{"formula": "HfPtIn", "sg": "Amm2", "xc": "ML-r2SCAN", "states at the Fermi level [per eV per atom]": 0.278}
{"formula": "rhombohedral K26CuSe26Br", "sg": "R3m", "xc": "ML-HSEsol", "density [g/cm³]": 3.14}
{"formula": "RaNbVO6", "sg": "P3", "xc": "ML-r2SCAN", "electron density of states mass [m_e]": 16.0}
{"formula": "tetragonal V2Ni2CaO8", "sg": "I41cd", "xc": "ML-r2SCAN+U and HSE06", "largest thickness coupling k2 [%]": 1.36}